Rough figures, taken from calculations and perturbed at random.

Entry for migration of the Ni_Cu–V_Cu pair in fcc copper (#225): approximate DFT (r2SCAN) E_mig for 3D diffusion = about 0.97 eV.
Evaluating the migration barrier E_m in the [0 0 1] direction for Zn_i diffusion in α-quartz silica (#154, neutral) with approximate hybrid DFT (HSE06) gives about 0.42 eV.
The approximate hybrid DFT (HSE06) result for the pair binding energy for neutral pair from neutral constituents (> 0 is attractive) of an Y–H defect pair (Y_Ca–H_i) in calcium fluoride (#225) is 4.3 eV.
The entry for a C–vacancy defect pair (CSi–VN) in β-silicon nitride (#176) (remark: C_Si–v_N(-3) can rearrange into a lower defect; C_Si–v_N can rearrange into a lower defect) records the approximate hybrid DFT (HSE06) pair binding energy for C_Si^{-2} + V_N^{-1} → (C_Si–V_N)^{-3} (> 0 is attractive) as about 1.02 eV.
The approximate DFT (r2SCAN) number for the band offset shift (In0.25Ga0.75N − GaN) of a substitutional Mn impurity (Ga or In site) at the In0.25Ga0.75N/GaN(0001) interface (2.85×10¹⁴ per cm²) (remark: a nearly equal site gives another shift) is about 0.11 eV.
Density functional theory with approximate DFT (r2SCAN) puts the binding energy between a solute atom and a vacancy (positive if favourable) for migration of the Ti_Cu–V_Cu pair in fcc copper (#225) at about 0.07 eV.
The approximate HSE06 + spin-orbit coupling functional places the barrier height for holes going from the first layer to the second layer for the In0.3125Ga0.6875P/In0.0625Al0.9375As0.125P0.875 heterojunction, strained to GaAs (001) at about 0.23 eV.
Here the barrier height for holes going from Si0.5Ge0.5 to Si for the interface of Si0.5Ge0.5 on Si(111) (remark: the alloy is an ordered stand-in) is given by approximate DFT (r2SCAN) as about 0.33 eV.
Next is the In0.75Ga0.25As/GaSb heterojunction, strained to GaSb (001), where approximate HSE06 + spin-orbit coupling puts the barrier height for holes going from the first layer to the second layer at -0.3 eV.
Using approximate DFT (r2SCAN), we find that the interfacial segregation energy relative to bulk InP for a substitutional C impurity (As or P site) at the In0.5Al0.5As/InP(001) interface (1.43×10¹⁴ per cm²) is about -0.4 eV.
Approximate hybrid DFT (HSE06) interfacial segregation energy relative to bulk GaN for a substitutional Al impurity (Ga or In site) at the In0.25Ga0.75N/GaN(0001) interface (2.85×10¹⁴ per cm²): -0.13 eV.
Approximate DFT (r2SCAN) ΔG_seg at grain boundaries for Hg in Au at 650 K: -0.1 eV.
Modelling the Au(111)/1L-GeSe junction with approximate r2SCAN+rVV10, one finds that the rigid work of separation is about 1.0 J/m².
